Estimates, from a fitted model

Columns: ML-estimated formation enthalpy [eV/atom]; ML-estimated melting point [kelvin]; ML-estimated atomic volume Ω [Å³]; ML-estimated bulk modulus [GPa]
TeClSb, -0.45 669 30.3 26.3
CaP2HF13, -2.9 360 13.57 14.5
SeI4, 0.03 382 40.2 9.8
K3Co2F7, -2.7 1149 14.55 59
Sc3Pd13Au2, -0.60 1674 15.53 165
Zn3O4, -1.5 1515 11.28 150
Cd3Bi4H4I2O10, -1.1 952 16.44 40.8
ZrCl0.25I0.75O0.43 (R-3m, rhombohedral), -1.9 1418 23.8 42.8